- CrHf on an amorphous HfO2 substrate: ML-DFT-r2SCAN (remark: a learned potential made the glass; this method failed a lab check) effective work function 3.55 eV
- Sr(PO3)2 (space group Pa-3): ML-DFT-r2SCAN electronic permittivity by r2SCAN 2.50
- CsY(SO4)2 (space group P-3): ML-DFT-r2SCAN hole mass 11.1 m_e
- RbAg2TaO4 (space group P21/m), (011) slab: ML-DFT-r2SCAN ionization energy 4.49 eV
- α-In2Se3 monolayer (tetrahedral In down) in contact with Au (100): ML-r2SCAN+rVV10 with HSE06 band edges (remark: this method failed a lab check) electron barrier 0.42 eV
- Si1−xGex (x = 0.96875)/ZnSe heterojunction grown on Si0.59375Ge0.40625(001): ML-HSE06 + spin-orbit coupling (remark: this method failed a lab check) hole barrier from the first layer into the second 1.49 eV
- crystalline ZrC on an amorphous ZrO2 substrate, with 2 O/nm² at the interface: ML-DFT-r2SCAN (remark: a learned potential made the glass; this method failed a lab check) effective work function 3.52 eV
- H26C31Br2N2 (space group Cm): ML-r2SCAN+rVV10 bulk modulus 12.9 GPa
- AsS2 (space group P21), N on As's site: an ML model of the study of a defect (r2SCAN+rVV10, against HSE06's band edges) (remark: further charges may be stable) defect's formation energy in mid-gap, under the growth that favours it 2.19 eV
- MoSi2N4 monolayer in contact with Ni (111): ML-r2SCAN+rVV10 unrelaxed work of separation 0.52 J/m²
- CaSc3Mo4O10 (space group Pc): ML-r2SCAN+U energy of formation -2.75 eV/atom
- crystalline TiVN2 on an amorphous Al2O3 substrate, with 4.5 O/nm² at the interface: ML-DFT-r2SCAN (remark: a learned potential made the glass) unrelaxed work of separation 3.35 J/m²
- BaAg2SiSeS3 (space group P1), vacant Se site: ML-DFT-HSE06 (remark: further charges may be stable) transition level above valence band (0/-1) 1.38 eV
- YbYTi12Bi4 (space group P4/mmm): ML-r2SCAN+rVV10 shear modulus 44.3 GPa
- V7Mg (space group P4/mmm): ML-DFT-r2SCAN phonon-limited resistivity at 300 K 72 μΩ cm
- Na3Au(PO4)2 (space group C2/m), neutral Na vacancy, Na-rich: ML-DFT-r2SCAN defect formation energy 4.94 eV